| Crystal | Symmetry | Case | Functional | Remark | Result |
|---|---|---|---|---|---|
| PbTm2S4 | Pn-3m | - | ML-DFT (r2SCAN) | - | mean electron effective mass 0.67 electron masses |
| LuSeS | C2/m | at 300 K | ML-DFT (r2SCAN) | - | isotopically pure lattice thermal conductivity 5.3 W/(m K) |
| Mg (0001)/MnP-type NiGe (210) stack | - | - | ML-r2SCAN+rVV10 | this method failed a lab check | work of separation 1.89 J/m² |
| CsAl3P6O20 | Aea2 | at 300 K | ML-DFT (r2SCAN) | - | isotopically pure lattice thermal conductivity 1.89 W/(m K) |
| GeO2 | C2/c, #15 | chlorine-on-oxygen substitution | ML-hybrid DFT (HSE06) | further charges may be stable | transition level above valence band (+1/0) 4.16 eV |
| CsBaUO4 | I4mm, #107 | (100) face | ML-DFT (r2SCAN) | - | surface energy 0.59 J/m² |
| crystalline MgNb on amorphous HfSiO4 | - | - | ML-DFT (r2SCAN) | a learned potential made the glass; this method failed a lab check | effective work function 3.76 eV |
| ZrMo2/3C-SiC (100) Schottky contact | - | - | ML-DFT (r2SCAN) | - | interface energy 1.59 J/m² |